ML-r2SCAN+rVV10 with HSE06 band edges gives Rb3AuO(110) deposited on MgF2(110) a band offset VBM(Rb3AuO) − VBM(MgF2) of 7.0 eV.

ML-r2SCAN+rVV10 with HSE06 band edges predicts that Fm-3m GeTe(110) on P-4m2 Ga2AsP(112) [zincblende (110)] has a band offset VBM(GeTe) − VBM(Ga2AsP) of 0.6 eV.

ML-r2SCAN+rVV10 with HSE06 band edges gives P63mc BeO(10-10) on I-4 InPS4(100), fit 2 a band offset VBM(BeO) − VBM(InPS4) of -1.1 eV.

ML-r2SCAN+rVV10 with HSE06 band edges predicts that BaHfN2(001) deposited on InVO4(011) has a band offset VBM(BaHfN2) − VBM(InVO4) of 3.6 eV.

ML-r2SCAN+rVV10 with HSE06 band edges predicts that P212121 Ag2GeO3(010) on I4/mmm Li2CN2(101) has a band offset VBM(Ag2GeO3) − VBM(Li2CN2) of 0.2 eV.

ML-r2SCAN+rVV10 with HSE06 band edges gives SrCaSi(100) deposited on Cd2GeAs4(100) a band offset VBM(SrCaSi) − VBM(Cd2GeAs4) of 0.0 eV.

ML-r2SCAN+rVV10 with HSE06 band edges gives Pnnm RuSb2(010) on Pnma Sb2Se3(100) a band offset VBM(RuSb2) − VBM(Sb2Se3) of 0.3 eV.

ML-r2SCAN+rVV10 with HSE06 band edges predicts that InP(110) deposited on MoSe2(0001), lattice match 2 has a band offset VBM(InP) − VBM(MoSe2) of -0.2 eV.

ML-r2SCAN+rVV10 with HSE06 band edges gives RuSi(100) deposited on Rb2SnCl6(111), lattice match 2 a band offset VBM(RuSi) − VBM(Rb2SnCl6) of 3.1 eV.

ML-r2SCAN+rVV10 with HSE06 band edges predicts that Sr4As2O(001) deposited on Si(111) has a band offset VBM(Sr4As2O) − VBM(Si) of -0.8 eV.

ML-r2SCAN+rVV10 with HSE06 band edges gives Pnma Na2S5(110) on Cmcm YBO3(100) a band offset VBM(Na2S5) − VBM(YBO3) of 1.9 eV.

ML-r2SCAN+rVV10 with HSE06 band edges gives rhombohedral InSe(0001) deposited on cubic ZrO2(111) a band offset VBM(InSe) − VBM(ZrO2) of 2.2 eV.